Estimates, from a fitted model

Columns: ML-estimated volume per atom [Å³]; ML-estimated maximum zone-centre phonon frequency [cm-1]; ML-estimated enthalpy of formation from the elements [eV/atom]
CuNa2O8W2: 12.5, 953, -2.06
BaO5Te2: 17.6, 772, -1.79
Ca2F8H12O6Zr: 9.5, 2502, -2.20
DyI6Rb3: 48, 149, -1.68
Sr2NdSbO6 [P21/c]: 14.6, 709, -2.97
Co6Cr6Ga: 11.6, 311, -0.05
AuPTa: 16.0, 366, -0.43
Hf2Sc5Fe2Si8: 16.2, 424, -0.82
AgEuFS: 18.7, 280, -2.24
As2F14Se: 14.7, 851, -2.05
V0.3Mo0.7N0.55: 11.1, 649, -0.59
CuFH2I2O2Zr2: 18.9, 1513, -1.88
Au2NiSn: 16.3, 169, -0.12
CuN2O8P: 13.6, 1772, -0.85
Zr2Te3MoO13 [P21/c]: 14.4, 934, -2.11
Co2Mn2O15Tm4Yb2: 11.3, 665, -3.00